Cu2BiPS4 (space group Pmn21) was studied in ML-r²SCAN, where its ρ$_{calc}$ equals 5.1 g/cm^3.
La$_2$Fe$_3$W(PO$_4$)$_6$ (space group #146) was studied in ML-r²SCAN+U, where its elastic stiffness C12 equals 73 GPa.